Formula  Method  Remark  Result
Ba0.5Ca0.5HfO3/Ba0.5Sr0.5Zr0.75Sn0.25O3 on Ba0.5Ca0.5ZrO3(001)  an ML model of a dielectric-dependent hybrid with spin–orbit coupling  this method failed a lab check  valence-band edge of Ba0.5Ca0.5HfO3 above that of Ba0.5Sr0.5Zr0.75Sn0.25O3 0.04 eV
CaSnO3/Sr0.5Pb0.5TiO3 interface, (001) orientation, at the in-plane lattice constant of LaInO3  an ML model of a dielectric-dependent hybrid with spin–orbit coupling  this method failed a lab check  valence-band edge of CaSnO3 above that of Sr0.5Pb0.5TiO3 -1.54 eV
β-(Al0.75Ga0.25)2O3/β-(Al0.375Ga0.625)2O3 interface, (001) orientation, at the in-plane lattice constant of β-Al1.25Ga0.75O3  an ML model of a dielectric-dependent hybrid with spin–orbit coupling  this method failed a lab check  valence-band edge of β-Al1.5Ga0.5O3 above that of β-Al0.75Ga1.25O3 -0.22 eV
Ba0.5Pb0.5TiO3/K0.5Ag0.5Ta0.5Nb0.5O3 interface, (001) orientation, at the in-plane lattice constant of K0.5Ag0.5TaO3  an ML model of a dielectric-dependent hybrid with spin–orbit coupling  this method failed a lab check  valence-band edge of Ba0.5Pb0.5TiO3 above that of K0.5Ag0.5Ta0.5Nb0.5O3 0.61 eV
β-Al0.75Ga1.25O3/β-Al0.75In0.25GaO3 on β-Ga2O3(010)  an ML model of a dielectric-dependent hybrid with spin–orbit coupling  this method failed a lab check  valence-band edge of β-Al0.75Ga1.25O3 above that of β-Al0.75In0.25GaO3 0.00 eV
β-(In0.25Ga0.75)2O3/β-AlGaO3 interface, (−201) orientation, at the in-plane lattice constant of β-In0.25Ga1.75O3  an ML model of a dielectric-dependent hybrid with spin–orbit coupling  this method failed a lab check  valence-band edge of β-In0.5Ga1.5O3 above that of β-AlGaO3 0.35 eV
PbTi0.25Ge0.75O3/KNbO3 interface, (001) orientation, at the in-plane lattice constant of LSAT  an ML model of a dielectric-dependent hybrid with spin–orbit coupling  this method failed a lab check  valence-band edge of PbTi0.25Ge0.75O3 above that of KNbO3 0.92 eV
β-Al0.25In0.5Ga1.25O3/β-(In0.125Ga0.875)2O3 interface, (−201) orientation, at the in-plane lattice constant of β-Al1.25In0.5Ga0.25O3  an ML model of a dielectric-dependent hybrid with spin–orbit coupling  this method failed a lab check  valence-band edge of β-Al0.25In0.5Ga1.25O3 above that of β-In0.25Ga1.75O3 0.22 eV
SrSnO3/SrZr0.75Hf0.25O3 interface, (001) orientation, at the in-plane lattice constant of BaZr0.25Ti0.75O3  an ML model of a dielectric-dependent hybrid with spin–orbit coupling  this method failed a lab check  valence-band edge of SrSnO3 above that of SrZr0.75Hf0.25O3 -0.17 eV
β-(In0.25Ga0.75)2O3/β-Al0.5In0.25Ga1.25O3 interface, (010) orientation, at the in-plane lattice constant of β-Al0.75Ga1.25O3  an ML model of a dielectric-dependent hybrid with spin–orbit coupling  this method failed a lab check  valence-band edge of β-In0.5Ga1.5O3 above that of β-Al0.5In0.25Ga1.25O3 -0.03 eV
KNbO3/K0.5Ag0.5Ta0.5Nb0.5O3 interface, (001) orientation, at the in-plane lattice constant of SrTiO3  an ML model of a dielectric-dependent hybrid with spin–orbit coupling  this method failed a lab check  valence-band edge of KNbO3 above that of K0.5Ag0.5Ta0.5Nb0.5O3 -0.38 eV
NaSbO3/Sr0.5Ca0.5TiO3 interface, (001) orientation, at the in-plane lattice constant of CaTiO3  an ML model of a dielectric-dependent hybrid with spin–orbit coupling  this method failed a lab check  valence-band edge of NaSbO3 above that of Sr0.5Ca0.5TiO3 -1.24 eV
AgNbO3/BiAlO3 on GdScO3(001)  an ML model of a dielectric-dependent hybrid with spin–orbit coupling  this method failed a lab check  valence-band edge of AgNbO3 above that of BiAlO3 0.28 eV
KTaO3/Ba0.5Pb0.5SnO3 interface, (001) orientation, at the in-plane lattice constant of PrScO3  an ML model of a dielectric-dependent hybrid with spin–orbit coupling  this method failed a lab check  valence-band edge of KTaO3 above that of Ba0.5Pb0.5SnO3 -0.13 eV
β-Al0.25Ga1.75O3/β-Ga2O3 on β-Al1.5Ga0.5O3(−201)  an ML model of a dielectric-dependent hybrid with spin–orbit coupling  this method failed a lab check  valence-band edge of β-Al0.25Ga1.75O3 above that of β-Ga2O3 -0.03 eV
β-(In0.25Ga0.75)2O3/β-(In0.125Ga0.875)2O3 interface, (−201) orientation, at the in-plane lattice constant of β-Ga2O3  an ML model of a dielectric-dependent hybrid with spin–orbit coupling  this method failed a lab check  valence-band edge of β-In0.5Ga1.5O3 above that of β-In0.25Ga1.75O3 0.18 eV
PbHf0.25Ti0.75O3/SrSnO3 interface, (001) orientation, at the in-plane lattice constant of SrSnO3  an ML model of a dielectric-dependent hybrid with spin–orbit coupling  this method failed a lab check  valence-band edge of PbHf0.25Ti0.75O3 above that of SrSnO3 1.62 eV
BaHf0.75Ti0.25O3/Ca0.5Pb0.5Zr0.5Hf0.5O3 interface, (001) orientation, at the in-plane lattice constant of LaScO3  an ML model of a dielectric-dependent hybrid with spin–orbit coupling  this method failed a lab check  valence-band edge of BaHf0.75Ti0.25O3 above that of Ca0.5Pb0.5Zr0.5Hf0.5O3 -1.24 eV
BaZrO3/SrSnO3 interface, (001) orientation, at the in-plane lattice constant of BaZrS3  an ML model of a dielectric-dependent hybrid with spin–orbit coupling  this method failed a lab check  valence-band edge of BaZrO3 above that of SrSnO3 0.25 eV
KTaO3/SrGeO3 interface, (001) orientation, at the in-plane lattice constant of GdScO3  an ML model of a dielectric-dependent hybrid with spin–orbit coupling  this method failed a lab check  valence-band edge of KTaO3 above that of SrGeO3 -0.40 eV
β-Al0.25In0.5Ga1.25O3/β-(Al0.75Ga0.25)2O3 interface, (001) orientation, at the in-plane lattice constant of β-Al0.5Ga1.5O3  an ML model of a dielectric-dependent hybrid with spin–orbit coupling  this method failed a lab check  valence-band edge of β-Al0.25In0.5Ga1.25O3 above that of β-Al1.5Ga0.5O3 0.56 eV
SrTiO3/LaAl0.5In0.5O3 interface, (001) orientation, at the in-plane lattice constant of SrTiO3  an ML model of a dielectric-dependent hybrid with spin–orbit coupling  this method failed a lab check  valence-band edge of SrTiO3 above that of LaAl0.5In0.5O3 0.46 eV
La0.5Y0.5Al0.25Sc0.75O3/KNbO3 interface, (001) orientation, at the in-plane lattice constant of CaZr0.5Sn0.5O3  an ML model of a dielectric-dependent hybrid with spin–orbit coupling  this method failed a lab check  valence-band edge of La0.5Y0.5Al0.25Sc0.75O3 above that of KNbO3 -0.14 eV
LaGaO3/La0.5Y0.5Al0.5Sc0.5O3 interface, (001) orientation, at the in-plane lattice constant of Ca0.5Pb0.5Zr0.5Ge0.5O3  an ML model of a dielectric-dependent hybrid with spin–orbit coupling  this method failed a lab check  valence-band edge of LaGaO3 above that of La0.5Y0.5Al0.5Sc0.5O3 0.02 eV